Surrogate-model predictions

| crystal | symmetry | case | method | remark | result |
|---|---|---|---|---|---|
| GaAs (gallium arsenide) | - | Br at the As position adjacent to antisite Ga on the As sublattice | ML-HSE06 | - | pair binding energy for (Br_As–Ga_As)•• formed from Br_As•• + Ga_As× (energy cost of separating the pair) 0.25 eV |
| polar orthorhombic HfO₂ | - | interstitial Al diffusion, 1- charge state | ML-estimated r2SCAN | - | migration barrier 1.54 eV |
| diamond cubic Si | - | (Niᵢ–Pt_Si) defect complex | ML-predicted HSE06 | - | pair binding energy for n-type limit, EF = Ec (energy cost of separating the pair) 0.55 eV |
| bixbyite In₂O₃ | Ia3̄ | (V_In–P_In) defect complex | ML-HSE06 | - | pair binding energy for n-type limit, EF = Ec (energy cost of separating the pair) 2.72 eV |
| hexagonal GeO₂ | - | (Si_Ge–S_O) defect complex | surrogate HSE06 | - | pair binding energy for (S_O–Si_Ge)• formed from S_O• + Si_Ge× (energy cost of separating the pair) -0.21 eV |
| zinc-blende ZnS | - | interstitial As diffusion, 1- charge state | ML-r2SCAN | - | migration barrier 0.89 eV |
| bulk 2H-WS₂ | - | interstitial Ca diffusion, 2+ charge state | estimated r2SCAN | - | migration barrier 1.35 eV |
| ZB InP | - | (Mo_In–B_In) defect complex | surrogate HSE06 | shallow levels aren't counted | (+3/+2) charge transition level above the VBM 0.22 eV |
| cubic BAs | F4̄3m | (F_As–Ca_B) defect complex | ML-HSE06 | shallow levels aren't counted | (0/-1) charge transition level above the VBM 1.21 eV |
| diamond-cubic Ge | - | interstitial Cr diffusion, 3+ charge state | ML-estimated HSE06 | - | migration barrier 1.01 eV |
| 3C-SiC | F4̄3m | (Mnᵢ–O_C) defect complex | ML-estimated HSE06 | - | pair binding energy for neutral pair from neutral constituents (energy cost of separating the pair) 1.64 eV |
| B1 MgO | - | (Cᵢ–Fe_Mg) defect complex | estimated HSE06 | - | pair binding energy for n-type limit, EF = Ec (energy cost of separating the pair) 0.98 eV |
| α-quartz SiO2 | P3221 | interstitial C next to interstitial vanadium (V, which isn't a vacancy) | ML-predicted HSE06 | - | pair binding energy for (Cᵢ–vanadiumᵢ)•• formed from Cᵢ• + vanadiumᵢ• (energy cost of separating the pair) 0.72 eV |
| alpha-Al₂O₃ | - | (Nb_Al–C_Al) defect complex | surrogate HSE06 | shallow levels aren't counted | (-2/-3) charge transition level above the VBM 6 eV |
| wurtzite BeO | - | (Niᵢ–Ba_Be) defect complex | estimated HSE06 | shallow levels aren't counted | (+1/0) charge transition level below the CBM 4.81 eV |
| beta-Si₃N₄ | P6₃/m | (Ta_Si–C_Si) defect complex | estimated HSE06 | - | pair binding energy for (C_Si–Ta_Si)× formed from C_Si× + Ta_Si× (energy cost of separating the pair) 1.39 eV |
| cubic GaP | - | (V_Ga–Zr_Ga) defect complex | estimated HSE06 | shallow levels aren't counted | (0/-1) charge transition level above the VBM 0.5 eV |
| rhombohedral LaAlO3 | R-3c | As on O's site next to interstitial Mn | ML-HSE06 | shallow levels aren't counted | (+3/+2) charge transition level above the VBM 1.85 eV |
| sinoite (Si₂N₂O) | - | (La_Si–Ga_N) defect complex | ML-estimated HSE06 | - | pair binding energy for (Ga_N–La_Si)′′ formed from Ga_N′ + La_Si′ (energy cost of separating the pair) -0.27 eV |
| cubic Y₂O₃ | - | (Nᵢ–P_Y) defect complex | ML-predicted HSE06 | shallow levels aren't counted | (-1/-3) charge transition level above the VBM 4.49 eV |
| 2H-WSe₂ | - | (Liᵢ–Ge_W) defect complex | estimated HSE06 | shallow levels aren't counted | (0/-1) charge transition level above the VBM 0.29 eV |
| anatase TiO₂ | - | (Beᵢ–Se_O) defect complex | ML-estimated HSE06 | - | pair binding energy for neutral pair from neutral constituents (energy cost of separating the pair) -0.01 eV |
| wurtzite GaN | - | interstitial Re diffusion, 2+ charge state | ML-r2SCAN | - | migration barrier 1.35 eV |
| ordered Hf₀.₅Zr₀.₅O₂ | Pc | (V_Zr–Re_Hf) defect complex, modeled as an ordered alloy | ML-predicted HSE06 | - | pair binding energy for neutral pair from neutral constituents (energy cost of separating the pair) 5.34 eV |